According to ML-r2SCAN with HSE06 band edges, Al<sub>Zn</sub> in Au<sub>2</sub>F<sub>8</sub>Zn [No. 14] (remark: further charges may be stable) has a (0/+) CTL above the VBM of 2.6 eV.

At the ML-HSE06 level, MoO<sub>5</sub>SiSr [No. 15] shows a predicted band gap E<sub>g</sub> of 1.0 eV.

According to ML-r2SCAN+rVV10, U2I5Cl [P-4m2] has a heat of formation of -1.4 eV atom⁻¹.

At the ML-r2SCAN+rVV10 level, single-layer Bi<sub>2</sub>Te<sub>3</sub> on a Zn (10-10) electrode shows a rigid work of separation of 0.4 J m-2.

At the ML-r2SCAN+rVV10 level, Pd(001) on NaF(110) (rock salt structure) (remark: this method failed a lab check) shows a work of separation W<sub>sep</sub> of 0.7 J m-2.

According to ML-r2SCAN on a learned potential's paths, interstitial O (O<sub>i</sub>) diffusion in Ba<sub>3</sub>O<sub>7</sub>Sn<sub>2</sub> [No. 63] (path: the easiest) has a barrier height for migration of 1.2 eV.

According to ML-r2SCAN+rVV10 with HSE06 band edges, a chalcopyrite MgGeAs<sub>2</sub> (101)/orthorhombic Si<sub>2</sub>N<sub>2</sub>O (100) stack has a band offset VBM(MgGeAs<sub>2</sub>) − VBM(Si<sub>2</sub>N<sub>2</sub>O) of 2.4 eV.

At the ML-r2SCAN level, Co<sub>6</sub>Ge<sub>6</sub>Ho (10-11) [No. 191] shows a work function of 4.5 eV.

At the ML-r2SCAN level, GeOs<sub>4</sub>Si<sub>5</sub> [No. 18] shows a hole effective mass m<sub>h</sub>* of 0.7 m₀.

According to ML-r2SCAN, Ag7Te2S2 [Pmm2] has a predicted band gap E<sub>g</sub> of 0.0 eV.

At the ML-r2SCAN+U level, BaMnO<sub>8</sub>V<sub>2</sub> (0001) [No. 147] (from the bulk band edges) shows an ionization energy of 5.9 eV.

At the ML-r2SCAN with HSE06 band edges level, a La<sub>3</sub>S<sub>4</sub>/CdS (0001) stack (remark: this method failed a lab check) shows a Schottky barrier to the conduction band of -0.3 eV.

At the ML-r2SCAN+rVV10 level, the (10-1) surface of Ca2Cd2TeCl4O5 [P-1] shows an ionization energy of 7.1 eV.

According to ML-r2SCAN+U and HSE06, BaCo<sub>2</sub>F<sub>12</sub>Ni<sub>2</sub>Sr [No. 1] has a static dielectric constant κ of 8.

At the ML-r2SCAN level, a neutral Ir vacancy in Li2Ir [P63/mmc] (Ir-rich) shows a ΔE<sub>f</sub> of 1.4 eV.

At the ML-r2SCAN with HSE06's shift level, Se<sub>7</sub>S<sub>3</sub> glass (remark: a learned potential made the glass; this method failed a lab check) shows a predicted Tauc gap of 1.7 eV.